Properties predicted by machine learning for real and hypothetical materials

compound  space group  functional  electron work function [eV]
Mg5NiAg2 (111)  Pbam  ML-r²SCAN  3.79
Ga2Cu3Rh4O12 (0001)  P-31m  ML-r²SCAN  5.31